Estimates, from a fitted model

ML-estimated Young's modulus [GPa]:
Hf0.85Ta0.15C0.97, 471
Te0.68Mn2.32, 89
Sc0.9Dy0.1, 76
Co5Si2, 229
Y3TaS7 (Cmcm), 101
Gd3.55CoMg1.45, 54
Fe0.15Co0.85, 206
Na2SiZn (Cmcm, no. 63), 44.3
Al3NTa2Zr2, 261
Ag3Pb, 60
Cs4MgS6Sn2, 23.7
Al4LaZr, 152
Nd0.7Ca4.3Ge4 (Pnma, no. 62), 81
PrHo3O6, 176
Ta0.97Mn0.03C0.98, 495
Mn0.15NiZr1.85, 97
Zr2.09Ni2Sn0.91 (P4_2/mnm, no. 136), 182
Ti0.23Nb0.77O0.0018, 91
Ni4Sb7Sn5, 109
Ta0.94Fe0.06, 186
B12Ir (Fm-3m, no. 225), 423